Machine-learning estimates, not calculations

crystal, symmetry, case, functional, remark, transition level above valence band (0/-1) [eV]
diamond-cubic Ge, Fd-3m, O on Ge's site next to Zn on Ge's site, estimated HSE06 hybrid DFT, shallow levels aren't counted, 0.71